Machine-learning estimates, not calculations

ML-estimated r2SCAN predicts that P migration by the interstitial mechanism in ZnO (P63mc) (wurtzite, charge -1) has a migration barrier of 1.18 eV.
ML-estimated r2SCAN predicts that diffusion of interstitial As in MgO (#225) (rock-salt, charge state +1) has a migration barrier of 0.88 eV.
ML-estimated r2SCAN gives Fe migration by the interstitial mechanism in GeO2 (P3121) (α-quartz, charge +1) a migration barrier of 0.22 eV.
surrogate r2SCAN gives diffusion of interstitial Ar in Si2N2O (#36) (orthorhombic, charge state -2) a migration barrier of 0.86 eV.
surrogate r2SCAN gives the Pt–vacancy pair moving on the Si sublattice in Si (#227) (diamond-cubic, charge state +1) a migration barrier of 1.3 eV.
estimated r2SCAN gives Ta migration by the vacancy mechanism in CdTe (F-43m) (zinc-blende, on Cd's site, paired with a vacancy of Cd, charge +1) a migration barrier of 1.46 eV.
ML-predicted HSE06 predicts that Cl migration by the vacancy mechanism in SrTiO3 (I4/mcm) (tetragonal, on O's site, paired with a vacancy of O, charge +1) has a migration barrier of 2.31 eV.
estimated r2SCAN predicts that diffusion of interstitial Pd in Al2O3 (#12) (θ-phase, charge state +1) has a migration barrier of 0.34 eV.
ML-estimated r2SCAN predicts that Ta migration by the interstitial mechanism in La2O3 (P-3m1) (hexagonal, charge +2) has a migration barrier of 1.72 eV.
estimated HSE06 gives Co migration by the interstitial mechanism in TiO2 (I41/amd) (anatase, charge 0) a migration barrier of 0.8 eV.
ML-predicted r2SCAN predicts that diffusion of interstitial Hf in SiC (#216) (3C, charge state +1) has a migration barrier of 1.71 eV.
surrogate HSE06 predicts that diffusion of interstitial Ta in SnO (#129) (tetragonal, charge state +2) has a migration barrier of 1.16 eV.
ML-estimated HSE06 predicts that diffusion of interstitial Co in Sc2O3 (#206) (bixbyite, charge state 0) has a migration barrier of 0.74 eV.
ML-predicted HSE06 gives diffusion of interstitial F in ZnS (#216) (zinc-blende, charge state -1) a migration barrier of 1.13 eV.
ML-predicted HSE06 predicts that C migration by the vacancy mechanism in InP (F-43m) (zinc-blende, on In's site, paired with a vacancy of In, charge -2) has a migration barrier of 2.96 eV.
surrogate r2SCAN gives the W–vacancy pair moving on the Ga sublattice in Ga2O3 (#12) (β-phase, charge state 0) a migration barrier of 3.03 eV.